Th3MnSi5 [P-62m] | ML-DFT (r2SCAN) | formation energy -0.64 eV/atom
Sc4PtTe3 [Cmmm] | ML-r2SCAN+rVV10 | plasma frequency 2.24 eV